Properties predicted by machine learning for possibly hypothetical materials (not first-principles results)

With ML-r2SCAN, we obtain for Zr2Co2Ga (Immm) an Im ε_inter at ħω = 0.5 eV of 62.

Calculations on trigonal C1 Sb2 Ta6 (P-31m, No. 162) with ML-r2SCAN yield an Im ε_inter at ħω = 0.5 eV of 61.